Estimates for ideal, clean interfaces

interface between TiN (001) and Ta-terminated TaB2 (0001) by ML-estimated r2SCAN+rVV10 (remark: this method has passed no lab check, and failed one on pairs that react) => work of separation 2.78 J/m²